Surrogate-model predictions

- MgO (Fm-3m), C on Mg's site next to interstitial C: ML-hybrid DFT (HSE06) (remark: shallow levels aren't counted) (0/−2) CTL below the CBM 1.54 eV
- CdTe (F-43m), Re interstitial migration, zinc-blende, q = 0: ML-DFT (r2SCAN) migration barrier 0.84 eV
- α-Al2O3, pair made of C on the Al site and Te on the O site: ML-predicted hybrid DFT (HSE06) pairing energy for (C_{Al}–Te_{O})⁻² from C_{Al}⁻² + Te_{O}⁰ (> 0 is attractive) 2.55 eV
- ZrO2 (P42/nmc), Mg–vacancy pair moving on the Zr sublattice, tetragonal, q = -6: ML-DFT (r2SCAN) migration barrier 2.63 eV
- bixbyite In2O3 (Ia-3), pair made of C on the O site and a Li interstitial: ML-predicted hybrid DFT (HSE06) (remark: shallow levels aren't counted) (+7/+5) CTL above the VBM 1.1 eV
- TiO2 (I41/amd), Mo–vacancy pair moving on the Ti sublattice, anatase, q = -2: ML-estimated hybrid DFT (HSE06) migration barrier 2.75 eV
- wurtzite ZnO (P63mc), pair made of Ga on the O site and Si on the Zn site: estimated hybrid DFT (HSE06) pairing energy for (Ga_{O}–Si_{Zn})⁺¹ from Ga_{O}⁻¹ + Si_{Zn}⁺² (> 0 is attractive) 1.75 eV
- BeO (P63mc), Cr interstitial migration, wurtzite, q = +1: ML-estimated hybrid DFT (HSE06) migration barrier 1.74 eV